Estimated by a model fitted to DFT

Task: estimate the surrogate DFT-HSE06 result for a S_O-Cr_i pair in monoclinic HfO2 (remark: shallow levels aren't counted).
Answer: (0/-) defect level above the top of the valence band 4.87 eV